Output of a DFT surrogate for real and hypothetical materials.

ML-r²SCAN run on TaRhZn (Ama2), neutral V_Rh, Rh-rich growth conditions finished: E_form = 2.73 eV
ML-r²SCAN run on CaCo3Ga2 (P6/mmm), neutral Ga vacancy, Ga-rich finished: E_form = 2.09 eV